Machine-learning estimates for possibly hypothetical materials:

[ML-r2SCAN+rVV10] Sn14H20Cl4N2O4U [P-1]: A^U = 2.19
[ML-r²SCAN] Mg2Sc8Ga6Fe [Pm]: A^U = 1.30
[ML-r²SCAN] Cu7Zn5 [C2/m, monoclinic]: A^U = 4.6
[ML-r²SCAN] Co7Si16Zn [P6_3/mmc, hexagonal]: A^U = 0.59
[ML-r²SCAN] In3O4F [Cc]: A^U = 0.48
[ML-r2SCAN+rVV10] Cl7Ge2Sb3Se3 [I-42m, tetragonal]: A^U = 1.66
[ML-r2SCAN+U] Ge2MnO7Zn [C2, monoclinic]: A^U = 1.44
[ML-r²SCAN] Sc12CrCu2P12 [I4/mmm]: A^U = 0.34